compound & symmetry & system & functional & remark & result \\
\hline
Mg2Ti3O8 & C2/m & - & ML-DFT-r2SCAN & - & electronic permittivity 4.58 \\
O₆Sr₃W & Pnma & - & ML-r2SCAN+U & - & shear modulus 50 GPa \\
LuBi2S5 & P-1 & - & ML-PBE0 & - & formation energy -0.87 eV per atom \\
a-Si₀.₇₃Al₀.₂₂Ti₀.₀₅OxNy (N/(N+O) = 0.4) & - & - & ML-DFT-r2SCAN & a learned potential made the glass & estimated gap with tail states 2.24 eV \\
Al₅Ni₂ & P6₃/mmc & - & ML-DFT-r2SCAN & - & mean linear thermal expansion at 300 K 10.6 ppm/K \\
BaLaHO2 & P3221 & - & ML-DFT-r2SCAN & - & electronic permittivity by r2SCAN 4.06 \\
LuS6F2 & P-1 & - & ML-r2SCAN+rVV10 & - & electron effective mass 1.44 electron masses \\
BrK & R3c & calculated at 300 K & ML-DFT-r2SCAN & - & isotopically pure lattice thermal conductivity 1.42 W/(m K) \\